Approximate values: calculated results with some random noise added.

For the Cu host with Y solute at T = 450 K, the free energy of solute segregation to grain boundaries expected from approximate r²SCAN is about -1.5 eV.
For the Cu host with Hg solute at T = 650 K, approximate r²SCAN gives the free energy of solute segregation to grain boundaries as about -0.64 eV.
With exchange and correlation described by approximate r²SCAN, the free energy of solute segregation to grain boundaries for Au in Co at 550 K is about -0.6 eV.
The free energy of solute segregation to grain boundaries that approximate r²SCAN assigns to the W host with Ga solute at T = 800 K is -0.94 eV.
If you need the free energy of solute segregation to grain boundaries for the Ti host with Al solute at T = 800 K, approximate r²SCAN gives about -0.06 eV.
Result for boron in hexagonal close-packed cobalt at 500 K, approximate r²SCAN level, free energy of solute segregation to grain boundaries: about -0.8 eV.
The approximate r²SCAN prediction for the free energy of solute segregation to grain boundaries of the Pt host with P solute at T = 800 K is -1.2 eV.
The table lists the approximate r²SCAN free energy of solute segregation to grain boundaries for the Pd host with Al solute at T = 800 K as -0.27 eV.
System: the Ag host with H solute at T = 400 K; functional: approximate r²SCAN; free energy of solute segregation to grain boundaries: about 0.1 eV.
Method: approximate r²SCAN; property: free energy of solute segregation to grain boundaries; structure: the W host with K solute at T = 700 K; value: -2.54 eV.
Turning to the Cu host with Ag solute at T = 450 K, the approximate r²SCAN free energy of solute segregation to grain boundaries amounts to about -0.39 eV.
